Learned estimates of DFT results (not first-principles results)

formula, space group, case, theory, remark, result
amorphous SiO₂/HfO₂ gate stack with 75% U–25% In oxide dipole layer, -, -, ML-r2SCAN meta-GGA, a learned potential made the glass; this method failed a lab check; the HfO2 is largely crystalline, threshold voltage shift -0.17 V
Cr7GaSn16O48, P3m1, -, ML-r2SCAN meta-GGA, -, modulus of rigidity 93 GPa
Al₄SiS₄, "I4̄, no. 82", -, ML-HSEsol, -, formation energy from the elements -0.9 eV/atom
Ba6RhFe2, Immm, -, ML-r2SCAN meta-GGA, -, predicted band-gap energy 0.0 eV
Sc₄Mg₃Ca₂, "C2/m, no. 12", -, ML-r2SCAN meta-GGA, -, Drude plasma energy ħΩ_p 1.9 eV
Nb₄SiSe₈, "P6₃mc, no. 186", -, ML-r2SCAN+rVV10, -, formation energy from the elements -0.9 eV/atom
Al₃CuPd₄, "P4/mmm, no. 123", -, ML-r2SCAN meta-GGA, -, B_0 172 GPa
Fe₈Al₄Th₂C₃, "P1, no. 1", "aluminum–carbon anti-site defect pair, charge: 0", ML-r2SCAN meta-GGA, -, energy required to interchange two atoms on nearby lattice sites 2.0 eV
FrSr2RhO6, Pbca, -, ML-r2SCAN meta-GGA, -, effective mass of electrons 15 mₑ
R-3m Th3N4(0001) on F-43m InAs(110), -, -, ML-r2SCAN+rVV10, this method failed a lab check, work of separation W_sep 0.8 J m⁻²
film of CaSi₂ on AlN(0001), -, -, ML-r2SCAN with HSE06 band edges, this method failed a lab check, n-type Schottky barrier height 2.0 eV
P6/mmm LaZn₅(101̄0)/Fd3̄m Si(111), -, -, ML-r2SCAN+rVV10 with HSE06 band edges, this method failed a lab check, n-type Schottky barrier height 0.5 eV
VFe₂Si, "Ama2, no. 40", "neutral missing iron atom (Va_Fe), Fe-rich", ML-r2SCAN meta-GGA, -, ΔE_f 1.3 eV
GaSb/AlN interface on a (001) AlP₀.₀₆₂₅Sb₀.₉₃₇₅ substrate, -, -, ML-HSE06 with spin–orbit coupling, this method failed a lab check, conduction band offset (second layer relative to the first layer) 0.3 eV
Bi₃Nb deposited on HfO₂, -, -, ML-r2SCAN meta-GGA, a learned potential made the glass, rigid work of separation 0.2 J m⁻²
TiZnY₂O₆, "R3, no. 146", -, ML-r2SCAN meta-GGA, -, effective mass (holes) 3.0 mₑ